Compound	Functional	Remark	Valence band step from the second layer to the first layer [eV]
junction between InGaSb (50% In) and InAs on In0.25Al0.75Sb(001)	ML-HSE06 with spin–orbit coupling	this method failed a lab check	0.48
MgSe/In0.75Al0.25As0.0625P0.9375 on InP(001)	ML-HSE06 with spin–orbit coupling	this method failed a lab check	-1.34
junction between Al0.25Ga0.75As0.75P0.25 and AlAsP (18.75% P) on InP(001)	ML-HSE06 with spin–orbit coupling	this method failed a lab check	0.43
AlAs0.25P0.6875Sb0.0625/Al0.9375Ga0.0625As on GaAs(001)	ML-HSE06 with spin–orbit coupling	this method failed a lab check	-0.07
junction between GaP and SiGe (68.75% Ge) on GaP0.8125Sb0.1875(110)	ML-HSE06 with spin–orbit coupling	this method failed a lab check	-0.79
In0.75Al0.25As/GaSb on InAs0.8Sb0.2(001)	ML-HSE06 with spin–orbit coupling	this method failed a lab check	-0.58
junction between In0.6875Ga0.3125As0.75P0.25 and Zn0.25Mg0.75Se0.75Te0.25 on AlAs0.625Sb0.375(110)	ML-HSE06 with spin–orbit coupling	this method failed a lab check	0.97
junction between AlGaSb (68.75% Al) and In0.4375Al0.5Ga0.0625Sb on InAs(001)	ML-HSE06 with spin–orbit coupling	this method failed a lab check	-0.20
junction between AlGaN (37.5% Al) and In0.0625Al0.375Ga0.5625N on GaN(0001)	ML-HSE06 with spin–orbit coupling	this method failed a lab check	-0.07
junction between AlP and GaAsP (87.5% P) on GaAs(001)	ML-HSE06 with spin–orbit coupling	this method failed a lab check	-0.67
Al0.1875Ga0.8125N/In0.0625Al0.9375N on Mg0.1875Zn0.8125O(0001)	ML-HSE06 with spin–orbit coupling	this method failed a lab check	0.38
junction between AlGaP (12.5% Al) and GaAs on In0.375Ga0.625As(001)	ML-HSE06 with spin–orbit coupling	this method failed a lab check	-0.28
junction between InGaAs (75% In) and AlAsP (25% P) on GaAs(001)	ML-HSE06 with spin–orbit coupling	this method failed a lab check	0.90
Al0.1875Ga0.8125As0.75P0.25/Al0.75Ga0.25As0.375P0.625 on Ge(110)	ML-HSE06 with spin–orbit coupling	this method failed a lab check	0.45
junction between InGaN (6.25% In) and InAlN (31.25% In) on GaN(0001)	ML-HSE06 with spin–orbit coupling	this method failed a lab check	0.07
Hg0.0625Mg0.9375Se/Si0.125Ge0.875 on Si0.25Ge0.75(001)	ML-HSE06 with spin–orbit coupling	this method failed a lab check	-1.93
junction between InGaAs (43.75% In) and GaAsSb (50% Sb) on InP(001)	ML-HSE06 with spin–orbit coupling	this method failed a lab check	-0.35
junction between InGaP (75% In) and In0.4375Al0.5625As0.875Sb0.125 on GaAs(001)	ML-HSE06 with spin–orbit coupling	this method failed a lab check	-0.50
junction between SiGe (31.25% Ge) and SiGe (21.875% Ge) on AlAs0.0625P0.9375(001)	ML-HSE06 with spin–orbit coupling	this method failed a lab check	0.09
In0.5Ga0.5As0.75Sb0.25/Al0.5Ga0.5As0.375Sb0.625 on GaAs0.5Sb0.5(001)	ML-HSE06 with spin–orbit coupling	this method failed a lab check	0.02
junction between In0.25Al0.75As0.625P0.375 and AlSb on In0.875Al0.125As(001)	ML-HSE06 with spin–orbit coupling	this method failed a lab check	-0.57
junction between AlGaAs (75% Al) and GaAsSb (93.75% Sb) on In0.625Al0.375As(001)	ML-HSE06 with spin–orbit coupling	this method failed a lab check	-0.99
junction between AlGaSb (87.5% Al) and In0.5625Ga0.4375P0.375Sb0.625 on GaSb(001)	ML-HSE06 with spin–orbit coupling	this method failed a lab check	-0.14
junction between InGaAs (12.5% In) and Al0.75Ga0.25As0.9375P0.0625 on GaAs(001)	ML-HSE06 with spin–orbit coupling	this method failed a lab check	0.52